Surrogate-model predictions

monoclinic HfO2, Se_O substitution beside niobium on the hafnium site / ML-predicted HSE06 / binding energy for all-neutral constituents 0.41 eV